Rough figures, taken from calculations and perturbed at random

Within approximate HSE06 hybrid DFT, Al substituting for Sn (Al_{Sn}) in rutile SnO2 (#136) is found to have a charge-state transition level (0/1-) under the CBM of 2.62 eV.
The F–vacancy complex (F_{O}–V_{Al}) in theta-Al2O3 was studied in approximate HSE06 hybrid DFT, where its charge-state transition level (0/1-) under the CBM equals 5.43 eV.
Within approximate HSE06 hybrid DFT, the Ti–H complex (Ti_{Hf}–H_{i}) in monoclinic HfO2 is found to have a charge-state transition level (1+/0) under the CBM of 2.02 eV.
Within approximate HSE06 hybrid DFT, the S–S complex (S_{As}–S_{As}) in zinc-blende GaAs (remark: the host may rearrange around S_As–S_As(0)) is found to have a charge-state transition level (2+/0) under the CBM of -0.02 eV.
Within approximate HSE06 hybrid DFT, S on N's site next to interstitial N in wurtzite AlN (P63mc) is found to have a charge-state transition level (1+/0) under the CBM of 4.11 eV.
Ga on Zn's site next to a vacancy of In in InGaZnO4 (P2/m) (an ordered alloy) was studied in approximate HSE06 hybrid DFT (remark: Ga_Zn–v_In(+2) can rearrange into a lower defect; the host may rearrange around Ga_Zn–v_In(+2); a lower state of Ga_Zn–v_In(+2) may be missing; the host may rearrange around Ga_Zn–v_In(+1); Ga_Zn–v_In can rearrange into a lower defect), where its charge-state transition level (2+/1+) under the CBM equals 2.26 eV.
Bi on Si's site next to S on Si's site in diamond cubic Si (Fd-3m) was studied in approximate HSE06 hybrid DFT, where its charge-state transition level (1+/0) under the CBM equals 0.55 eV.